Estimated by a model fitted to DFT

{"compound": "4H-CSi", "space_group": "P63mc, No. 186", "system": "complex formed by a potassium-for-silicon substitution and a nitrogen interstitial", "method": "ML-predicted HSE06 hybrid DFT", "binding energy (positive if they attract) (Fermi level at the valence band's top) [eV]": 1.21}